Properties predicted by machine learning (not simulated directly):

At the ML-r2SCAN level, InMgYSe₄ (Fd-3m) shows a birefringence of 0.003.
At the ML-HSE06 level, Cs2U3O8(WO3)2 (P-1) shows a birefringence of 0.151.
At the ML-r2SCAN and HSE06 level, RuCaNd₂O₆ (P2₁/c) shows a birefringence of 0.064.
According to ML-HSE06, on the structure from r2SCAN+U+rVV10, of the electrons alone, at long wavelengths, MoLuRa₂O₆ (Immm) has a birefringence of 0.034.
According to ML-HSE06, Sr2TiSnO6 (R3) has a birefringence of 0.015.
According to ML-r2SCANh, of the electrons alone, at long wavelengths, EuHfB₂O₆ (R-3) has a birefringence of 0.076.
At the ML-r2SCAN level, CaZnVO₅H (P2₁2₁2₁) shows a birefringence of 0.028.
At the ML-HSE06 level, Rb2LiPO4 (Cmc21) shows a birefringence of 0.011.
At the ML-HSE06 level, In₂MnSeO₈ (R-3m) shows a birefringence of 0.189.
At the ML-HSE06 level, Ca₆AsP₃ (R3) shows a birefringence of 0.027.
At the ML-r2SCAN+U and HSE06 level, SnGeSe2 (R-3m) shows a birefringence of 0.058.
At the ML-r2SCAN and r2SCAN+rVV10 level, Ga₄TlMg₄NaS₁₁ (P-1) shows a birefringence of 0.079.
According to ML-r2SCAN, Bi₂MgS₄ (Fd-3m) has a birefringence of 0.023.
According to ML-HSE06, La₂SrF₈ (P2₁/c) has a birefringence of 0.027.
According to ML-r2SCAN+U and HSE06, Ca7(TeO3)6Br2 (R-3) has a birefringence of 0.047.
According to ML-HSE06, of the electrons alone, at long wavelengths, TaSnLuO₆ (Pc) has a birefringence of 0.075.
At the ML-r2SCAN level, PbRb₂P₄O₁₂ (I-4) shows a birefringence of 0.014.
According to ML-HSE06, on the structure from r2SCAN+U, of the electrons alone, at long wavelengths, CuLa₃O₆ (P-1) has a birefringence of 0.365.
At the ML-r2SCAN, of the electrons alone, at long wavelengths level, MgPb₄SeS₄ (P3m1) shows a birefringence of 0.149.
According to ML-r2SCAN0, of the electrons alone, at long wavelengths, Cs₃Sr₂W₂O₁₂As (P2₁/m) has a birefringence of 0.032.
At the ML-r2SCAN+U and HSE06 level, VLa₂BaO₆ (P2₁/c) shows a birefringence of 0.058.
According to ML-HSE06, Ba2ZrSnO6 (P21/c) has a birefringence of 0.003.
At the ML-HSE06 level, NbCu₂CsO₄ (I4/mcm) shows a birefringence of 0.068.
According to ML-HSE06, WHfO₄ (Cmmm) has a birefringence of 0.241.
At the ML-HSE06 level, Y2MnSe4 (Fd-3m) shows a birefringence of 0.000.
According to ML-r2SCAN, BaCaZnN2 (I4mm) has a birefringence of 0.423.
At the ML-HSE06 level, ZnMg₂Te₃ (Cmc2₁) shows a birefringence of 0.019.
According to ML-HSE06, Zr3MnNO9 (Pbam) has a birefringence of 0.130.
At the ML-r2SCAN and HSE06 level, CuNaPO₄ (P-1) shows a birefringence of 0.108.
At the ML-r2SCAN and r2SCAN+rVV10 level, TiGe7Pt16O48 (C2/c) shows a birefringence of 0.231.
According to ML-r2SCAN+U and HSE06, FeBi₂YbO₆ (R3) has a birefringence of 0.091.
At the ML-HSE06 level, CoSc₃O₆ (Cmc2₁) shows a birefringence of 0.112.